{"compound": "CoPt5Bi", "space_group": "P4/mmm", "method": "ML-r2SCAN", "bulk modulus K [GPa]": 185}
{"compound": "HoRu6Cu2Si4", "space_group": "P6/mmm", "method": "ML-PBEsol", "bulk modulus K [GPa]": 220}
{"compound": "KLuPo2", "space_group": "P21", "system": "substitutional dysprosium impurity at the potassium site (Dy_{K})", "method": "ML-HSE06", "remark": "further charges may be stable; 4f levels left out", "ε(0/1-) − Ev [eV]": 1.93}
{"compound": "YGeN2", "space_group": "C2/c", "method": "ML-r2SCAN", "ion-clamped dielectric constant (r²SCAN)": 6.67}
{"compound": "FeMoCl6", "space_group": "P-31c", "method": "ML-r2SCAN+rVV10", "remark": "without LO-TO splitting", "highest Γ-point phonon frequency [1/cm]": 345}
{"compound": "ScGa2 on Cd2SeTe(110)", "method": "ML-r2SCAN", "energy per unit interface area [J/m^2]": 0.22}
{"compound": "NaN3", "space_group": "I4/mcm", "system": "N vacancy", "method": "ML-r2SCAN with HSE06 band edges", "remark": "further charges may be stable", "ε(1+/0) − Ev [eV]": 3.33}
{"compound": "TiW7", "space_group": "P4/mmm", "method": "ML-PBEsol + spin-orbit coupling", "bulk resistivity at room temperature [micro-ohm cm]": 5.9}
{"compound": "ordered Cd0.5Zn0.5S", "space_group": "P-4m2", "system": "substitutional germanium impurity at the sulfur site (Ge_{S})", "method": "an ML model of the study of a defect (r2SCAN, against HSE06's band edges)", "remark": "further charges may be stable", "defect formation energy at mid-gap under the most favorable growth conditions [eV]": 2.46}
{"compound": "In3Te3F2", "space_group": "C2/m", "method": "ML-HSE06", "estimated bandgap energy [eV]": 1.46}
{"compound": "TiC(100)/ZnAl2Te4(100)", "method": "ML-r2SCAN+rVV10 with HSE06 band edges", "remark": "this method failed a lab check", "n-type Schottky barrier height [eV]": 0.75}
{"compound": "La2Hf3Ti4O17 (10-2)", "space_group": "P21/c", "method": "ML-r2SCAN", "ionization potential (IP) [eV]": 6.76}